Neural-network predictions for real and hypothetical materials:

C12H12Cl2CuS4O10 (P-1, No. 2) / ML-r²SCAN+rVV10 / me* (DOS): 11.1 m_0
CsLi3Y2S5 (Cmcm) / ML-r2SCAN / me* (DOS): 1.09 m_0
NaTeMgO4 (Imma, No. 74) / ML-r2SCAN / me* (DOS): 1.33 m_0
In2Ca3Cl8 (C2/m, No. 12) / ML-r²SCAN+rVV10 / me* (DOS): 2.42 m_0
SrSbZnRuO6 (Pc) / ML-r2SCAN / me* (DOS): 9.5 m_0
Cr2GaNa3O6 (C2/m, No. 12) / ML-r²SCAN+U / me* (DOS): 5.2 m_0
Na3Al5O9 (P212121) / ML-r2SCAN / me* (DOS): 0.46 m_0
ordered InGa0.5Al0.5S3 (C2/c, No. 15) / ML-r2SCAN / me* (DOS): 0.32 m_0
Ag3Cd3CsFr6Te8 (P1, No. 1) / ML-r²SCAN+rVV10 / me* (DOS): 0.230 m_0
RbSiNH4F14 (I-4) / ML-r2SCAN / me* (DOS): 17.5 m_0
SrGeO2S (Cmcm, No. 63) / ML-r2SCAN / me* (DOS): 0.39 m_0
MnSr2CdSe4 (Cmcm, No. 63) / ML-r²SCAN+rVV10 / me* (DOS): 0.36 m_0
Sr4RuS6 (R-3c) / ML-r2SCAN / me* (DOS): 5.1 m_0
Mn3BrF5 (Cmmm, No. 65) / ML-r²SCAN+U / me* (DOS): 0.45 m_0
AlLu3O6 (Cmc21, No. 36) / ML-r2SCAN / me* (DOS): 0.40 m_0
Sc(SH)3 (P63/m) / ML-r2SCAN / me* (DOS): 3.7 m_0
Ag3IF2 (P-4m2, No. 115) / ML-r2SCAN / me* (DOS): 0.27 m_0
MoCs2Cl2F4 (C2/m, No. 12) / ML-r²SCAN+U / me* (DOS): 18.0 m_0
Pd2YF11 (I4/mcm, No. 140) / ML-r2SCAN / me* (DOS): 2.27 m_0
MoNa2F6 (P-31m, No. 162) / ML-r²SCAN+U / me* (DOS): 13.6 m_0
Sc2GeO6H2 (C2/c, No. 15) / ML-r2SCAN / me* (DOS): 1.27 m_0
ordered Rb0.25K0.5Li0.25Br (R-3m, No. 166) / ML-r²SCAN+rVV10 / me* (DOS): 0.40 m_0
Ag2GaSiSeS3 (P21/c, No. 14) / ML-r2SCAN / me* (DOS): 0.32 m_0
Ag2BiAlSe4 (I-4) / ML-r²SCAN+rVV10 / me* (DOS): 1.23 m_0
Sr2Ni(YO3)2 (C2/m) / ML-r²SCAN+U / me* (DOS): 4.5 m_0
IrPdNaO6 (P-31c, No. 163) / ML-r2SCAN / me* (DOS): 9.4 m_0
Mo2Mg3O9 (P21/m, No. 11) / ML-r2SCAN / me* (DOS): 10.0 m_0
Sn2Cu2BaO7 (I4/mmm, No. 139) / ML-r²SCAN+U / me* (DOS): 2.9 m_0
BaMnF4 (I41md, No. 109) / ML-r²SCAN+U / me* (DOS): 0.50 m_0
Sn7Hf3As4O20 (F222, No. 22) / ML-r2SCAN / me* (DOS): 1.59 m_0
Mn3Fe4TcGe4O16 (P-1) / ML-r²SCAN+U / me* (DOS): 1.60 m_0
AgCaSe2O6 (C2/c, No. 15) / ML-r2SCAN / me* (DOS): 12.6 m_0